Estimated by a model fitted to DFT

crystal & functional & remark & work per unit area to separate the interface into two free surfaces [J m-2] \\
\hline
CuSe2(101)/PbS(100) interface & ML-predicted r2SCAN+rVV10 & this method failed a lab check: work of separation & 0.49 \\